Surrogate-model predictions

{"compound": "P6₃/mcm Hf₅Si₃(101̄0) deposited on Ia3̄ La₂O₃(110)", "method": "ML-predicted r²SCAN+rVV10", "remark": "this method failed a lab check: work of separation", "work per unit area to separate the interface into two free surfaces [J/m²]": 2.16}
{"compound": "Pbcn MgTe₂O₅(001) deposited on Fm3̄m K₂S(110)", "method": "ML-predicted r²SCAN+rVV10", "work per unit area to separate the interface into two free surfaces [J/m²]": 0.83}
{"compound": "Ga(010)/B-type pentoxide-type Nb₂O₅(100)", "method": "ML-predicted r²SCAN+rVV10", "remark": "this method failed a lab check: a work of adhesion's change between two substrates", "reversible work per unit area to separate the interface into two free surfaces [J/m²]": 0.74}
{"compound": "Pb(001)/Ta-ended ε-Fe2N-type Ta₂N(0001)", "method": "ML-predicted r²SCAN+rVV10", "remark": "this method has passed no lab check, and failed one on pairs that react", "reversible work per unit area to separate the interface into two free surfaces [J/m²]": 2.56}